Surrogate-model predictions

At the surrogate r2SCAN+rVV10 level, a film of Ca (111) [Fm-3m] on RbHoO₂ (10-14) [R-3m] (remark: this method failed a lab check: work of separation) shows a work of separation per unit area of 1.01 J m⁻².
According to surrogate r2SCAN+rVV10, Fm-3m Ac(110) on P4/mmm CuAu(110) has a work of separation per unit area of 2.71 J m⁻².
At the surrogate r2SCAN+rVV10 level, a film of AuSn₄ (010) [Ccce] on BaHfN₂ (001) [P4/nmm] (remark: this method failed a lab check: work of separation) shows a work of separation per unit area of 0.9 J m⁻².
At the surrogate r2SCAN+rVV10 level, a film of SrCN₂ (01-12) [R-3m] on YTaO₄ (001) [P2/c] shows a work of separation per unit area of 1.09 J m⁻².
At the surrogate r2SCAN+rVV10 level, a film of CuTe (001) [Pmmn] on NaBr (110) [Fm-3m] (remark: this method failed a lab check: work of separation) shows a work of separation per unit area of 0.16 J m⁻².
At the surrogate r2SCAN+rVV10 level, Ce (001) on a N-terminated Ta₂N (11−21) substrate (remark: this method has passed no lab check, and failed one on pairs that react) shows an interface separation energy of 2.88 J m⁻².
At the surrogate r2SCAN+rVV10 level, P6/mmm NbAu2(11-20) on P6/mmm YCo5(0001) shows a work of separation per unit area of 4.25 J m⁻².
At the surrogate r2SCAN+rVV10 level, a film of TaRu (110) [P4/mmm] on Nb₃B₄ (001) [Immm] shows a work of separation per unit area of 5.08 J m⁻².
At the surrogate r2SCAN+rVV10 level, Pmn21 WTe2(001) on Fm-3m NaBr(100) (remark: this method failed a lab check: work of separation) shows a work of separation per unit area of 0.21 J m⁻².
According to surrogate r2SCAN+rVV10, a film of ZnSnP₂ (110) [I-42d] on KHoS₂ (10-14) [R-3m] has a work of separation per unit area of 0.6 J m⁻².
At the surrogate r2SCAN+rVV10 level, a film of ZnSe (110) [F-43m] on PbZrO₃ (100) [Pbam] shows a work of separation per unit area of 0.66 J m⁻².
According to surrogate r2SCAN+rVV10, a film of Zr (0001) [P6₃/mmc] on YOF (0001) [R-3m] (remark: this method failed a lab check: work of separation) has a work of separation per unit area of 0.78 J m⁻².